Estimated by a model fitted to DFT

* Pm-3m BaMoO3(100) on Fm-3m CaS(100): ML-predicted r²SCAN+rVV10 (remark: this method failed a lab check: work of separation) work of separation 1.91 J m⁻²
* I-42d CuPN2(110) on R-3m SnSb2Te4(0001): ML-predicted r²SCAN+rVV10 work of separation 0.51 J m⁻²
* cubic Co₂MnSi(211) on a hexagonal WSe₂(0001) substrate: ML-predicted r²SCAN+rVV10 (remark: this method failed a lab check: work of separation) work of separation 0.78 J m⁻²
* tetragonal FeNi(100) on a tetragonal Cu₂CdSiTe₄(110) substrate: ML-predicted r²SCAN+rVV10 (remark: this method failed a lab check: work of separation) work of separation 1.77 J m⁻²
* P6/mmm HfB2(10-11) on Fd-3m ZnRh2O4(110): ML-predicted r²SCAN+rVV10 (remark: this method failed a lab check: work of separation) work of separation 4.15 J m⁻²
* cubic HoTl(111) on a trigonal CaCd₂Sb₂(0001) substrate: ML-predicted r²SCAN+rVV10 (remark: this method failed a lab check: work of separation) work of separation 1.58 J m⁻²
* Pu2C3-type Y₂C₃(110) on a cubic YPt₃(110) substrate: ML-predicted r²SCAN+rVV10 work of separation 4.12 J m⁻²
* cubic ThN(100) on a hexagonal Ti(0001) substrate: ML-predicted r²SCAN+rVV10 work of separation 2.96 J m⁻²
* orthorhombic AlGaN₂(010) [wurtzite (10-10)] on a wurtzite-stannite Cu₂CdSiS₄(110) substrate: ML-predicted r²SCAN+rVV10 work of separation 0.81 J m⁻²
* body-centered cubic W(110) on a TiAl3-type NbGa₃(101) substrate: ML-predicted r²SCAN+rVV10 work of separation 4.06 J m⁻²
* cubic CoSi₂(111) on a NaCl-type InTe(111) substrate: ML-predicted r²SCAN+rVV10 work of separation 1.35 J m⁻²
* Pnma NaMgF3(001) on Cmc21 Sr2Nb2O7(010): ML-predicted r²SCAN+rVV10 work of separation 0.86 J m⁻²